ML estimates (not calculations)

According to ML-DFT (r2SCAN), Al and Pb on each other's sites in Rb6Al8Cd14Pb3 (Cm) (charge: 0) has an energy to exchange two nearby atoms of 0.0 eV.

According to ML-DFT (r2SCAN), a dilute Cu solute in Hf (P63/mmc) has a heat of solution from its element of 0.7 eV.

According to an ML model of a dielectric-dependent hybrid+SOC, the KTa0.5Sb0.5O3/KTaO3 interface, pseudomorphic on SrTiO3(001) (remark: this method failed a lab check) has a hole barrier from the first layer into the second of -0.4 eV.

At the ML-DFT (r2SCAN) level, a (170)-oriented Sc2TiO5 surface (Cmcm, No. 63) (from the bulk band edges) shows an ionization energy of 6.8 eV.

According to ML-DFT (r2SCAN), one magnesium and one carbon atom with their lattice sites swapped in Hf28Mg7Al2In7C15 (Cmcm, No. 63) (charge: 0) has an energy to exchange two nearby atoms of 3.6 eV.

At the ML model of a learned potential level, a-Si-La-Al-O-N (cation ratio Si:La:Al = 82:13:5, N/(N+O) = 0.29) shows a density of 3.2 g/cm³.

At the ML-r²SCAN+U level, CaNiP2O7 (P-1, No. 2) shows a bulk modulus of 88 GPa.

At the ML-r²SCAN+rVV10 with HSE06 band edges level, the 1T-TaSe2/single-layer BiOCl contact (remark: this method failed a lab check) shows an electron barrier of 0.4 eV.

According to ML-r²SCAN+rVV10, the NbOBr2 bilayer (remark: this method failed a lab check) has a work of separation of 0.23 J/m².

According to ML-r²SCAN+rVV10 with HSE06 band edges, the orthorhombic CaCl2 (010)/cubic GaAs (110) interface has a valence offset (film less substrate) of -3.5 eV.

According to ML-r²SCAN+rVV10, tetragonal Ti5Te4 (100) on top of orthorhombic YGe (010) (remark: this method failed a lab check) has a work of separation of 0.9 J/m².

According to ML-r²SCAN+rVV10, cubic YSe (100) on top of cubic BaO (100), coincidence cell 2 (remark: this method failed a lab check) has a work of separation of 0.7 J/m².

At the ML-DFT (r2SCAN) level, Ca3Cu2Ag4 (C2/m) shows a bulk modulus of 53 GPa.

According to ML-r²SCAN+rVV10, a-Si–As–Te–Se (11 at.% Si, 6 at.% As, 80 at.% Te and 3 at.% Se) (remark: a learned potential made the glass) has a Young's modulus of 18 GPa.

At the ML-r²SCAN+rVV10 level, Ba (110) bonded to rock salt-type MgO (110) (remark: this method failed a lab check) shows a work of separation of 1.5 J/m².

At the ML-r²SCAN+rVV10 level, BiTa3O9 (P2_1/m, No. 11) shows a mean electron mass of 1.3 m_e.

At the ML-DFT (r2SCAN) level, Sc6Hf21C25 (R-3m) shows a plasma frequency of 2.9 eV.

At the ML-r²SCAN+rVV10 level, a-Si-Al-B-Ba-O-N (cation ratio Si:Al:B:Ba = 45:27:14:14, N/(N+O) = 0.44) (remark: a learned potential made the glass) shows a Young's modulus of 104 GPa.

At the ML-DFT (r2SCAN) level, Na3AuO3 (P4_2/mnm, No. 136) shows a static permittivity of 7.

At the ML-r²SCAN+rVV10 with HSE06 band edges level, the trirutile-type Bi2MgO6 (110)/cubic AlP (100) interface shows a valence offset (film less substrate) of -1.2 eV.

At the ML-r²SCAN+rVV10 level, Rb2PdWS4 (Fddd, No. 70) shows a predicted band gap of 1.1 eV.

At the ML-r²SCAN+rVV10 with HSE06 band edges level, cubic ScSe (100) on top of B1 LiF (100), coincidence cell 2 (remark: this method failed a lab check) shows an electron barrier of 4.8 eV.

At the ML-r²SCAN with HSE06's shift level, a-Ga–Sb–Te–S (19 at.% Ga, 43 at.% Sb, 30 at.% Te and 8 at.% S) (remark: a learned potential made the glass; this method failed a lab check) shows a predicted Tauc gap of 0.5 eV.

According to ML-hybrid DFT (HSE06), a (10-14)-oriented ZnPbF6 surface (R-3, No. 148) (from the bulk band edges) has an ionization energy of 11.5 eV.